Estimated by a model fitted to DFT

* HfO2 (space group Pca21), interstitial Co atoms in the +1 charge state, polar orthorhombic: ML-predicted r2SCAN migration energy 2.02 eV